Estimates, from a fitted model

# ML-estimated bulk modulus B [gigapascals]; ML-estimated shear modulus G [GPa]; ML-estimated highest Γ-point phonon frequency [cm⁻¹]
Fe-Mn compound Fe$_{0.15}$Mn$_{0.85}$ is 112 70 303
Ta$_{0.9}$Bi$_{0.1}$B (tantalum bismuth boride) is 269 176 720
Mg$_{0.24}$Fe$_{1.76}$SiO$_4$ is 147 56 968
AlI$_3$O$_9$ is 37.1 24.9 879
Ru$_{0.76}$Co$_{0.24}$O$_2$ (ruthenium cobalt oxide) is 240 84 743
BaBr$_{0.94}$Cl$_{0.06}$F is 42.7 19.4 275
Rh-Pd-Pt compound RhPd$_4$Pt$_5$ is 236 64 218
NiH$_2$SeO$_5$ is 54 29.8 2303
NiRe is 288 138 218
N$_{13.72}$O$_{0.28}$H$_{10}$ is 10.3 5.1 3503
Cd$_3$Er$_2$S$_6$ (cadmium erbium sulfide) is 62 22.7 324
Co$_3$P$_{0.5}$Te$_{0.5}$ is 133 58 388
Pb$_{0.94}$Eu$_{0.06}$Te (lead europium telluride) is 40.9 23.4 41.9
CuF is 62 14.3 282
Hf-Zr-Zn compound Hf$_{0.68}$Zr$_{0.32}$Zn$_2$ is 111 62 253
Mg$_2$AsO$_4$ (I4/mmm, #139) is 104 64 840
P63/mmc Zr2RuSe is 140 58 271
ErMn$_6$Si$_6$ (erbium manganese silicide) is 164 120 469
Zn$_3$Ce$_2$Li$_3$Cs$_6$F$_{21}$ is 41.4 20.4 538
S(OsSb3)4 is 107 57 279
LaPt$_{0.91}$Ge$_{3.09}$ (lanthanum platinum germanide) is 106 47.4 246
CaO$_2$ (calcium oxide) is 109 56 897
Mg$_2$Ta$_2$Cu$_2$O$_9$ (magnesium tantalum copper oxide) is 146 73 818
ZnH2S2 is 22.2 12.2 2516
Ti0.97Cr0.03 is 106 46.3 242
YCo2B2N is 208 101 958
NaTbTl$_2$S$_3$ (sodium terbium thallium sulfide) is 34.1 19.2 274
Ni$_{0.95}$Fe$_{0.05}$CoGe (nickel iron cobalt germanide) is 182 65 302
Zr$_2$S (zirconium sulfide) is 129 67 326
Sr2Ca2Y2Si6O19 is 110 53 1048
CaP$_2$ (calcium phosphide) is 50 33.0 445
Y-Ga-Al compound YGa$_{0.18}$Al$_{1.82}$ is 85 59 342